Rough figures, taken from calculations and perturbed at random.

The predicted migration barrier (in all three dimensions) for vacancy-assisted diffusion of substitutional zirconium on rhodium sites in Rh (Fm-3m, fcc), using approximate r²SCAN, is 2.0 eV.
[approximate HSE] The migration barrier (within the (0 0 1) plane) for sulfur interstitial migration in ordered In0.5Ga0.5As (P-4m2, ordered zinc-blende, neutral) is about 0.62 eV.
For the migration barrier (within the (0 0 1) plane) of palladium interstitial migration in S2W (P6_3/mmc, bulk 2H, neutral), approximate r²SCAN yields 0.66 eV.
Note on tin interstitial migration in CaF2 (Fm-3m, fluorite-type, neutral) (remark: r2SCAN's barrier changed by -0.34 eV from the smaller supercell to the larger, so it may not be converged in the cell's size): migration barrier (in all three dimensions) with approximate HSE is about 0.94 eV.
As for vacancy-assisted diffusion of substitutional nitrogen on arsenic sites in AsGa (F-43m, zinc-blende, -1 charge state) (remark: The lowest form's or the saddle's largest moves, in the smaller cell and then in HSE06, add up to over 0.8 Å, so HSE06's value is less sure), the migration barrier (in all three dimensions) with approximate r²SCAN comes out at about 2.3 eV.
With approximate HSE, the migration barrier (within the (0 0 1) plane) for titanium interstitial migration in AlN (P6_3mc, wurtzite, +2 charge state, unpaired electrons: 2) (remark: r2SCAN's barrier changed by +0.32 eV from the smaller supercell to the larger, so it may not be converged in the cell's size; The lowest form's or the saddle's largest moves, in the smaller cell and then in HSE06, add up to over 0.8 Å, so HSE06's value is less sure) is 1.90 eV.
The approximate r²SCAN data give the migration barrier (in all three dimensions) for vacancy-assisted diffusion of substitutional cobalt on tantalum sites in Ta (Im-3m, bcc) as 1.35 eV.
Approximate HSE predicts the migration barrier (in all three dimensions) for germanium interstitial migration in O3Y2 (Ia-3, bixbyite, neutral) to be 0.73 eV.
Approximate HSE predicts the migration barrier (in all three dimensions) for nickel interstitial migration in O3Sc2 (Ia-3, bixbyite, neutral) to be 0.7 eV.
The table lists the approximate r²SCAN migration barrier (within the (0 0 1) plane) for iron interstitial migration in OZn (P6_3mc, wurtzite, +2 charge state, unpaired electrons: 4) as about 0.19 eV.
Based on approximate r²SCAN, the migration barrier (within the (0 0 1) plane) for argon interstitial migration in Al2O3 (R-3c, corundum, neutral) (remark: The lowest form's or the saddle's largest moves, in the smaller cell and then in HSE06, add up to over 0.8 Å, so HSE06's value is less sure) is estimated at about 1.5 eV.
The migration barrier (in all three dimensions) obtained with approximate r²SCAN for vacancy-assisted diffusion of substitutional molybdenum on niobium sites in Nb (Im-3m, bcc) is 1.23 eV.
